Surrogate-model predictions for possibly hypothetical materials (not calculations):

Crystal	Symmetry	System	Method	Result
Ca2Nb2O7	P4_2	-	ML-r²SCAN	hole mass 5.9 m_e
TlCdSbSO6	Pca2_1	carriers: holes	ML-HSE06 with spin-orbit coupling where it matters, averaged at 300 K, over all directions	mean hole mass in HSE06 2.72 mₑ
RbOsO4	C2/c	-	ML-r2SCAN+rVV10	hole mass 14.7 m_e
HfNbV2CrO10	P1	-	ML-r2SCAN+U	hole mass 8.0 m_e
K2OsBr4F2	C2/m	-	ML-r2SCAN+rVV10	hole mass 2.53 m_e
SiAg4BiSbSe7	P2_1	-	ML-r²SCAN	hole mass 0.72 m_e
Au2Zn2F7	P-1	-	ML-r²SCAN	hole mass 5.9 m_e
KSrCl3	Pm-3m	-	ML-r2SCAN+rVV10	hole mass 2.28 m_e
ZnMn2F6	Pnnm	-	ML-r2SCAN+U	hole mass 10.7 m_e
LiGdMg6Ga8Al8O32	P1	-	ML-r²SCAN	hole mass 8.1 m_e
Cs21RbIn8TeAs15	P21/c	-	ML-r2SCAN+rVV10	hole mass 6.3 m_e
Ir(SH)S	P2_1/m	-	ML-r2SCAN+rVV10	hole mass 0.91 m_e
Rb3BiPu2O9	P-3m1	-	ML-r²SCAN	hole mass 4.1 m_e
HgCaFe4O8	C2/m	-	ML-r2SCAN+U	hole mass 3.18 m_e
Na2ClF	P4/nmm	-	ML-r²SCAN	hole mass 3.7 m_e
NaNiCo3O8	C2/m	-	ML-r2SCAN+U	hole mass 3.3 m_e
CdSr2Ge3O9	Pc	-	ML-r2SCAN+rVV10	hole mass 9.5 m_e
Rb3KTl2Br6	C2/m	-	ML-r2SCAN+rVV10	hole mass 5.1 m_e
Mo2OF7	Pc	-	ML-r2SCAN+U+rVV10	hole mass 8.7 m_e
Mg2ScTaO6	R3	-	ML-r²SCAN	hole mass 3.7 m_e
Ba3ZnTiO6	C2/c	-	ML-r²SCAN	hole mass 3.5 m_e
TbW2MoO8	P2/c	-	ML-r2SCAN+U	hole mass 6.1 m_e
Li9Si2O8(NO3)	P-1	-	ML-r²SCAN	hole mass 14.1 m_e
SrHg3F8	Pm-3m	-	ML-r²SCAN	hole mass 4.5 m_e